Q: What does ML-r²SCAN give for amorphous SnO2-In2O3-TeO2-ZnO (molar ratio 53.6:11.7:19:15.6) (remark: a learned potential made the glass)?
A: The low-frequency dielectric constant is 15.3.

Task: estimate the ML-r²SCAN result for a Va_{Ir}⁰ center in Ca2Ti2Zn6Ir3Rh (#26) (iridium-rich environment).
Answer: formation enthalpy 1.93 eV

Q: What does ML-r²SCAN give for a dilute Te solute in Cr (Im-3m)?
A: The heat of solution with respect to the pure elemental solute is 2.24 eV.

Q: What does ML-GGA-PBEsol give for the (100) surface of ZrCa5Al (P4/mmm)?
A: The surface energy is 0.64 J m-2.

Task: estimate the ML-r²SCAN result for a ZrSi3 electrode on SiO2 (remark: a learned potential made the glass).
Answer: work of separation W_sep without relaxation 0.63 J m-2

Q: What does ML-r²SCAN give for Ti2VIn (#53)?
A: The heat of formation is -0.15 eV atom⁻¹.

Task: estimate the ML-r²SCAN result for La6Ga7Sb3AsN9 (P1).
Answer: hole mass 0.57 mₑ

Q: What does ML-r²SCAN give for K2Ti4O9 (#176) (evaluated at temperature T = 300 K)?
A: The k_L (no isotope scattering) is 2.32 W m-1 K-1.